ML estimates (not first-principles results)

| Formula | Symmetry | Case | Method | Remark | Result |
|---|---|---|---|---|---|
| scandium-germanium-selenium-sulfur glass (15 at.% Sc, 43 at.% Ge, 28 at.% Se and 14 at.% S) | - | - | ML-r2SCAN+D3 | a learned potential made the glass | formation energy per atom -0.46 eV/atom |
| Ag0.5K0.5NbO3/Pb0.5Sr0.5TiO3, coherently strained to (001)-oriented Ba0.5Sr0.5TiO3 | - | - | an ML model of a dielectric-dependent hybrid with spin–orbit coupling | this method failed a lab check | ΔE_v (K0.5Ag0.5NbO3 relative to Sr0.5Pb0.5TiO3) -0.65 eV |
| tetragonal PrPt2Ga2 | #129 | Pt–Ga antisite pair, charge: 0 | ML-DFT (r2SCAN) | - | swap energy ΔE_swap for two nearby atoms 1.04 eV |
| crystalline MoZrC2–amorphous ZrO2 interface | - | - | ML-DFT (r2SCAN) | a learned potential made the glass | rigid work of separation 1.95 J/m2 |
| orthorhombic Ni2Si3 (1 1 1) surface | #62 | - | ML-DFT (r2SCAN) | - | specific surface energy 1.58 J/m2 |
| trigonal SrSb2O6 (strontium metaantimonate) | #162 | vacant oxygen site | ML-hybrid DFT (HSE06) | further charges may be stable | acceptor ionization energy (0/−1) 4.59 eV |
| Fe4O3S | I-42m | - | ML-DFT (r2SCAN) | - | ΔH_f -1.10 eV/atom |
| Ta(110)/bixbyite-type In2O3(110) interface | - | - | ML-r2SCAN+rVV10 with HSE06 band edges | - | n-type Schottky barrier height -0.61 eV |
| trigonal BiB2O4F | #145 | beryllium incorporated on the boron sublattice | ML-hybrid DFT (HSE06) | further charges may be stable | acceptor ionization energy (0/−1) 0.75 eV |
| orthorhombic GeSe2 (germanium diselenide) | #43 | nickel incorporated on the germanium sublattice | ML-DD-RSH-CAM | further charges may be stable | acceptor ionization energy (0/−1) 0.90 eV |
| Y3LaO7 | P-1 | (102) surface | ML-DFT (r2SCAN) | - | specific surface energy 0.86 J/m2 |
| Pt | Fm-3m | dilute Zn solute | ML-DFT (r2SCAN) | - | heat of solution ΔH_sol from the pure element -1.56 eV |
| rhombohedral BaCaAg2Se2F2 | #146 | - | ML-DFT (r2SCAN) | - | static dielectric constant κ 16.0 |
| cubic LiSc3GeSe3 | #214 | - | ML-hybrid DFT (HSE06) | - | estimated energy band gap 0.13 eV |
| cubic ScNi3C | #221 | - | ML-DFT (r2SCAN) | - | ω_p 3.83 eV |
| Te-Al-Ta-O glass (cation ratio Te:Al:Ta = 63:23:14) | - | - | ML-DFT (r2SCAN) | a learned potential made the glass | formation energy per atom -2.03 eV/atom |
| Ti-Al-La-Zr-O glass (cation ratio Ti:Al:La:Zr = 38:27:20:15) | - | - | ML-r2SCAN+rVV10 | a learned potential made the glass | formation energy per atom -3.47 eV/atom |
| amorphous SiO2/HfO2 with a mixed-oxide dipole layer (75% Cs, 25% Be) | - | - | ML-DFT (r2SCAN) | a learned potential made the glass; this method failed a lab check; the HfO2 is largely crystalline | ΔV_th -1.914 V |
| cubic PbF2(110)/rhombohedral Al2O3(01-12) heterojunction, lattice match 2 | - | - | ML-r2SCAN+rVV10 with HSE06 band edges | - | ΔE_v (PbF2 relative to Al2O3) -0.27 eV |
| triclinic CsTlSnS3 | #2 | - | ML-r2SCAN+rVV10 | - | CBM effective mass 0.98 m_0 |
| tetragonal PbZr31O64 (1 0 0) surface | #111 | - | ML-DFT (r2SCAN) | - | E_vac − E_VBM 6.37 eV |
| Sr4Ag2O | P4/nmm | (001) surface | ML-DFT (r2SCAN) | - | electron work function 2.72 eV |
| NaTaO3/KTaO3, coherently strained to (001)-oriented K0.5Ag0.5TaO3 | - | - | an ML model of a dielectric-dependent hybrid with spin–orbit coupling | this method failed a lab check | ΔE_c (KTaO3 relative to NaTaO3) -0.36 eV |
| monoclinic Te (tellurium) | #12 | dilute solid solution of hafnium | ML-r2SCAN+rVV10 | - | heat of solution ΔH_sol from the pure element -2.04 eV |